Neural-network predictions for known or invented materials.

an ML model of a dielectric-dependent hybrid + spin-orbit coupling run on BaxSr1−xHfO3 (x = 0.5)/AgNbO3 interface (substrate: BaSn0.25Ti0.75O3(001)) (remark: this method failed a lab check) finished: band offset VBM(Ba0.5Sr0.5HfO3) − VBM(AgNbO3) = -1.18 eV
an ML model of a dielectric-dependent hybrid + spin-orbit coupling run on β-(AlxGa1−x)2O3 (x = 0.625)/β-Al0.5In0.25Ga1.25O3 interface (substrate: β-In0.25Ga1.75O3(010)) (remark: this method failed a lab check) finished: band offset VBM(β-Al1.25Ga0.75O3) − VBM(β-Al0.5In0.25Ga1.25O3) = -0.14 eV
an ML model of a dielectric-dependent hybrid + spin-orbit coupling run on β-Al1.25In0.25Ga0.5O3/β-(AlxGa1−x)2O3 (x = 0.25) interface (substrate: β-Al1.25Ga0.75O3(010)) (remark: this method failed a lab check) finished: band offset VBM(β-Al1.25In0.25Ga0.5O3) − VBM(β-Al0.5Ga1.5O3) = -0.19 eV
an ML model of a dielectric-dependent hybrid + spin-orbit coupling run on CaZrO3/AgTaO3 interface (substrate: SrTiO3(001)) (remark: this method failed a lab check) finished: band offset VBM(CaZrO3) − VBM(AgTaO3) = -1.00 eV
an ML model of a dielectric-dependent hybrid + spin-orbit coupling run on KTaO3/Ba0.5Sr0.5Zr0.75Sn0.25O3 interface (substrate: LaLuO3(001)) (remark: this method failed a lab check) finished: band offset VBM(KTaO3) − VBM(Ba0.5Sr0.5Zr0.75Sn0.25O3) = 0.52 eV
an ML model of a dielectric-dependent hybrid + spin-orbit coupling run on BaSnxTi1−xO3 (x = 0.25)/KSbO3 interface (substrate: SrZrO3(001)) (remark: this method failed a lab check) finished: band offset VBM(BaSn0.25Ti0.75O3) − VBM(KSbO3) = 0.16 eV
an ML model of a dielectric-dependent hybrid + spin-orbit coupling run on Ba0.5Sr0.5TiO3/NaSbO3 on SrTiO3(001) (remark: this method failed a lab check) finished: band offset VBM(Ba0.5Sr0.5TiO3) − VBM(NaSbO3) = 1.12 eV
an ML model of a dielectric-dependent hybrid + spin-orbit coupling run on Ca0.5Pb0.5SnO3/AgTa0.75Sb0.25O3 on LaScO3(001) (remark: this method failed a lab check) finished: band offset VBM(Ca0.5Pb0.5SnO3) − VBM(AgTa0.75Sb0.25O3) = 0.30 eV
an ML model of a dielectric-dependent hybrid + spin-orbit coupling run on β-Al0.75Ga1.25O3/β-Al1.5In0.5O3 on β-Al1.25Ga0.75O3(001) (remark: this method failed a lab check) finished: band offset VBM(β-Al0.75Ga1.25O3) − VBM(β-Al1.5In0.5O3) = 0.09 eV
an ML model of a dielectric-dependent hybrid + spin-orbit coupling run on LaGaxSc1−xO3 (x = 0.25)/BiInxY1−xO3 (x = 0.5) interface (substrate: NaNbO3(001)) (remark: this method failed a lab check) finished: band offset VBM(LaGa0.25Sc0.75O3) − VBM(BiIn0.5Y0.5O3) = -1.00 eV
an ML model of a dielectric-dependent hybrid + spin-orbit coupling run on KTaO3/SrZrO3 interface (substrate: SrTiO3(001)) (remark: this method failed a lab check) finished: band offset VBM(KTaO3) − VBM(SrZrO3) = 0.14 eV
an ML model of a dielectric-dependent hybrid + spin-orbit coupling run on β-AlIn0.5Ga0.5O3/β-Al0.5In0.25Ga1.25O3 on β-AlIn0.25Ga0.75O3(010) (remark: this method failed a lab check) finished: band offset VBM(β-AlIn0.5Ga0.5O3) − VBM(β-Al0.5In0.25Ga1.25O3) = -0.14 eV